Approximate values from a learned model (not first-principles results):

Within ML-r2SCAN+rVV10, a-HfO2-P2O5-Al2O3 (22.5 mol% P2O5 and 18.3 mol% Al2O3, balance HfO2) (remark: a learned potential made the glass) is found to have a Young's modulus (Y) of 97 GPa.

Within ML-r2SCAN+rVV10, amorphous C50Si36H14 at 2.139 g/cm³ (remark: a learned potential made the glass) is found to have a Young's modulus (Y) of 162 GPa.